According to ML-r²SCAN shifted to the HSE06 gap, Ca3La3(AlO3)5 in P6_3mc, hexagonal has an estimated absorption edge offset above E_g of 0.306 eV.
At the ML-r²SCAN+U+rVV10 shifted to the HSE06 gap level, WF4 in P1, triclinic shows an estimated absorption edge offset above E_g of 0.326 eV.
At the ML-r²SCAN shifted to the HSE06 gap with spin–orbit coupling level, CdCl in P-3m1 shows an estimated absorption edge offset above E_g of 0.246 eV.
According to ML-r²SCAN shifted to the HSE06 gap with spin–orbit coupling, TlSc3S5 in C2/m, monoclinic has an estimated absorption edge offset above E_g of 0.568 eV.